La4Rh3 on BeTe(001) was studied in ML-r²SCAN with HSE06 band edges (remark: this method failed a lab check), where its n-type SBH equals 1.14 eV.
a Ni₃Ge/CdTe(001) stack was studied in ML-r²SCAN with HSE06 band edges (remark: this method failed a lab check), where its n-type SBH equals 0.43 eV.
Within ML-r²SCAN with HSE06 band edges, an YNi/AlP(110) stack (remark: this method failed a lab check) is found to have an n-type SBH of 0.51 eV.
MoB on GaN(0001) was studied in ML-r²SCAN with HSE06 band edges (remark: this method failed a lab check), where its n-type SBH equals 1.32 eV.
Within ML-r²SCAN with HSE06 band edges, Hf5Ga3 on β-Ga2O3(-201) (remark: this method failed a lab check) is found to have an n-type SBH of -0.28 eV.
a ScRh₃/BeTe(001) stack was studied in ML-r²SCAN with HSE06 band edges (remark: this method failed a lab check), where its n-type SBH equals 1.77 eV.
Within ML-r²SCAN with HSE06 band edges, La2Ni3 on Ge(111) (remark: this method failed a lab check) is found to have an n-type SBH of 0.49 eV.
Within ML-r²SCAN with HSE06 band edges, a WB₂/AlGaN₂(0001̄) stack (remark: this method failed a lab check) is found to have an n-type SBH of 0.89 eV.
a Zr₂Si/β-Ga₂O₃(100) stack was studied in ML-r²SCAN with HSE06 band edges (remark: this method failed a lab check), where its n-type SBH equals 0.12 eV.
Within ML-r²SCAN with HSE06 band edges, a Ti₂Ga/SiGe(110) stack (remark: this method failed a lab check) is found to have an n-type SBH of 0.52 eV.
Within ML-r²SCAN with HSE06 band edges, RhGa on Ge(001) (remark: this method failed a lab check) is found to have an n-type SBH of 0.62 eV.
a NbPd₃/CdZnTe₂(001) stack was studied in ML-r²SCAN with HSE06 band edges (remark: this method failed a lab check), where its n-type SBH equals 0.82 eV.
Within ML-r²SCAN with HSE06 band edges, a PdSn₄/AlGaN₂(101̄0) stack (remark: this method failed a lab check) is found to have an n-type SBH of 1.90 eV.
a Tb/β-Ga₂O₃(010) stack was studied in ML-r²SCAN with HSE06 band edges (remark: this method failed a lab check; 4f levels left out), where its n-type SBH equals 0.07 eV.
Within ML-r²SCAN with HSE06 band edges, ZrB12 on β-Ga2O3(100) (remark: this method failed a lab check) is found to have an n-type SBH of 0.12 eV.
Within ML-r²SCAN with HSE06 band edges, a RuGa/Si(110) stack, with S segregation (remark: this method failed a lab check) is found to have an n-type SBH of 0.48 eV.